Estimates for ideal, clean interfaces

film of Bi<sub>2</sub>O<sub>2</sub>Se(112) [I4/mmm] on ZrS<sub>2</sub>(0001) [P-3m1]; surrogate r2SCAN+rVV10; work of separation: 0.39 J/m²
film of PtGe(001) [Pnma] on SrNbO<sub>3</sub>(010) [Pnma]; surrogate r2SCAN+rVV10; work of separation: 1.66 J/m²
Fm-3m CaF2(110) on Fm-3m RbH(110); surrogate r2SCAN+rVV10; work of separation: 0.44 J/m²
Pm-3m HoRh(110) on Fd-3m LaNi2(110); surrogate r2SCAN+rVV10; work of separation: 2.7 J/m²
film of WSi<sub>2</sub>(101) [I4/mmm] on CuGaSe<sub>2</sub>(101) [I-42d]; surrogate r2SCAN+rVV10 (remark: this method failed a lab check: work of separation); work of separation: 1.34 J/m²
film of TiSi<sub>2</sub>(021) [Cmcm] on HfS<sub>3</sub>(001) [P2<sub>1</sub>/m]; surrogate r2SCAN+rVV10 (remark: this method failed a lab check: work of separation); work of separation: 0.82 J/m²
Ti-terminated Ti<sub>2</sub>AlC(0001) (211 MAX type)–Al(001) interface; surrogate r2SCAN+rVV10 (remark: this method has passed no lab check, and failed one on pairs that react); work of separation: 4.08 J/m²
LaScO<sub>3</sub>(010) (orthorhombic perovskite type)–Pd(001) interface; surrogate r2SCAN+rVV10 (remark: this method failed a lab check: a work of adhesion's change between two substrates); work of separation: 1.52 J/m²
film of Co<sub>2</sub>MnGa(110) [Fm-3m] on Nb(110) [Im-3m]; surrogate r2SCAN+rVV10; work of separation: 4.59 J/m²
film of Cd(10-11) [P6<sub>3</sub>/mmc] on Fe(110) [Im-3m]; surrogate r2SCAN+rVV10; work of separation: 2.71 J/m²
film of TaNi<sub>3</sub>(010) [Pmmn] on GeO<sub>2</sub>(100) [P4<sub>2</sub>/mnm]; surrogate r2SCAN+rVV10 (remark: this method failed a lab check: work of separation); work of separation: 2.76 J/m²
film of CuBS<sub>2</sub>(110) [I-42d] on CaBr<sub>2</sub>(100) [Pnnm]; surrogate r2SCAN+rVV10; work of separation: 0.28 J/m²
Im-3m Ta(110) on I4/mmm TiAl3(112); surrogate r2SCAN+rVV10; work of separation: 3.94 J/m²
Fm-3m YB12(100) on P63/mmc Ti3SiC2(0001); surrogate r2SCAN+rVV10; work of separation: 5.15 J/m²
film of RhSi(110) [P2<sub>1</sub>3] on MoO<sub>2</sub>(100) [P4<sub>2</sub>/mnm]; surrogate r2SCAN+rVV10; work of separation: 1.23 J/m²
film of Pd<sub>2</sub>B(101) [Pnnm] on Sn(100) [I4<sub>1</sub>/amd]; surrogate r2SCAN+rVV10; work of separation: 2.04 J/m²